Neural-network predictions for possibly hypothetical materials (not simulated directly)

Crystal & Method & Remark & Electron barrier from the first layer into the second [eV] \\
\hline
AlAs$_{0.6875}$P$_{0.3125}$/GaAs$_{0.3125}$P$_{0.6875}$ heterojunction, coherently strained to (001)-oriented GaAs & ML-HSE06+SOC & this method failed a lab check & 0.23 \\
Hg$_{0.5}$Zn$_{0.5}$Se/AlAs heterojunction, coherently strained to (001)-oriented AlAs & ML-HSE06+SOC & this method failed a lab check & 1.11 \\